Properties predicted by machine learning for materials that may not exist.

formula  symmetry  method  highest LO phonon frequency at Γ [cm⁻¹]
HgZnSnF6  #143  ML-DFT (r2SCAN)  475
As2O5  #59  ML-DFT (r2SCAN)  1000
Ca2FeGa2O7  #113  ML-r2SCAN+U  809
Ba4HfP4  P42/nmc  ML-r2SCAN+rVV10  360
Ba23PdMo8O48  #83  ML-DFT (r2SCAN)  812
YIn3(BO3)4  R32  ML-DFT (r2SCAN)  1410
Al2InGa3P6  #115  ML-r2SCAN+rVV10  458
Nb2O5  #63  ML-DFT (r2SCAN)  1011